ML estimates for possibly hypothetical materials (not first-principles results).

[ML-r2SCAN+rVV10 with HSE06 band edges] hexagonal WSe2(0001) covered by tetragonal FeF2(110): valence band offset E_v(FeF2) − E_v(WSe2) = -1.00 eV
[ML-r2SCAN+rVV10 with HSE06 band edges] hexagonal MoTe2(0001) covered by tetragonal RuIn3(101): valence band offset E_v(RuIn3) − E_v(MoTe2) = 0.62 eV
[ML-r2SCAN+rVV10 with HSE06 band edges] cubic BaZrO3(110) covered by rock-salt LiF(100): valence band offset E_v(LiF) − E_v(BaZrO3) = -3.02 eV
[ML-r2SCAN+rVV10 with HSE06 band edges] cubic SrO(100) covered by α-SeO2(100): valence band offset E_v(SeO2) − E_v(SrO) = -3.22 eV
[ML-r2SCAN+rVV10 with HSE06 band edges] cuprite Cu2O(110) covered by tetragonal Pb2ZrTiO6(110) [perovskite (100)]: valence band offset E_v(Pb2ZrTiO6) − E_v(Cu2O) = -1.35 eV
[ML-r2SCAN+rVV10 with HSE06 band edges] P63/mmc MoSe2(0001) on R-3c InF3(0001): valence band offset E_v(MoSe2) − E_v(InF3) = 4.95 eV
[ML-r2SCAN+rVV10 with HSE06 band edges] rhombohedral RbErS2(0001) covered by orthorhombic Sc2Te3(001) (remark: 4f levels left out): valence band offset E_v(Sc2Te3) − E_v(RbErS2) = -0.03 eV
[ML-r2SCAN+rVV10 with HSE06 band edges] orthorhombic ScAlN2(110) [wurtzite (10-10)] covered by cubic SrSe(100), lattice match 3: valence band offset E_v(SrSe) − E_v(ScAlN2) = 0.33 eV
[ML-r2SCAN+rVV10 with HSE06 band edges] P-4m2 Si3Ge(112) [diamond structure (110)] on F-43m InP(100): valence band offset E_v(Si3Ge) − E_v(InP) = 0.54 eV
[ML-r2SCAN+rVV10 with HSE06 band edges] rhombohedral GeTe(11-20) covered by zinc-blende BeTe(110): valence band offset E_v(BeTe) − E_v(GeTe) = -0.64 eV
[ML-r2SCAN+rVV10 with HSE06 band edges] tetragonal LaCuOS(101) covered by monoclinic ZnSiO3(010), lattice match 2: valence band offset E_v(ZnSiO3) − E_v(LaCuOS) = -3.21 eV
[ML-r2SCAN+rVV10 with HSE06 band edges] cubic Cu3VS4(100) covered by cubic Rb2O(100): valence band offset E_v(Rb2O) − E_v(Cu3VS4) = 0.88 eV
[ML-r2SCAN+rVV10 with HSE06 band edges] tetragonal ZrO2(101) covered by orthorhombic GeS(100), lattice match 2: valence band offset E_v(GeS) − E_v(ZrO2) = 3.41 eV
[ML-r2SCAN+rVV10 with HSE06 band edges] cubic Rb2Se(110) covered by tetragonal InGaSb2(100) [zincblende (110)]: valence band offset E_v(InGaSb2) − E_v(Rb2Se) = 1.88 eV
[ML-r2SCAN+rVV10 with HSE06 band edges] hexagonal SrP(10-10) covered by orthorhombic LiC(101): valence band offset E_v(LiC) − E_v(SrP) = -3.64 eV
[ML-r2SCAN+rVV10 with HSE06 band edges] rock-salt NiO(100) covered by defect chalcopyrite ZnAl2Te4(100): valence band offset E_v(ZnAl2Te4) − E_v(NiO) = -0.35 eV
[ML-r2SCAN+rVV10 with HSE06 band edges] α-Mg3Sb2(0001) covered by cubic RbI(100): valence band offset E_v(RbI) − E_v(Mg3Sb2) = -3.35 eV
[ML-r2SCAN+rVV10 with HSE06 band edges] trigonal ZrSe2(0001) covered by tetragonal InGaP2(001) [zincblende (100)]: valence band offset E_v(InGaP2) − E_v(ZrSe2) = 0.48 eV
[ML-r2SCAN+rVV10 with HSE06 band edges] rhombohedral RbLuSe2(10-11) covered by rhombohedral NaYS2(10-14): valence band offset E_v(NaYS2) − E_v(RbLuSe2) = -0.57 eV
[ML-r2SCAN+rVV10 with HSE06 band edges] R-3m Sb2Te3(0001) on Imma Be2SnO4(010) [spinel (110)]: valence band offset E_v(Sb2Te3) − E_v(Be2SnO4) = 2.55 eV
[ML-r2SCAN+rVV10 with HSE06 band edges] rhombohedral Ca2Pt3O8(0001) covered by trigonal SrMg2N2(0001): valence band offset E_v(SrMg2N2) − E_v(Ca2Pt3O8) = 1.44 eV
[ML-r2SCAN+rVV10 with HSE06 band edges] I4/mmm Cs2HgO2(001) on P63/mmc LiO(10-10): valence band offset E_v(Cs2HgO2) − E_v(LiO) = 0.30 eV
[ML-r2SCAN+rVV10 with HSE06 band edges] orthorhombic BaTiO3(100) covered by cubic BaF2(111): valence band offset E_v(BaF2) − E_v(BaTiO3) = -2.46 eV
[ML-r2SCAN+rVV10 with HSE06 band edges] orthorhombic LaOS(201) covered by marcasite-type OsSb2(110): valence band offset E_v(OsSb2) − E_v(LaOS) = 0.15 eV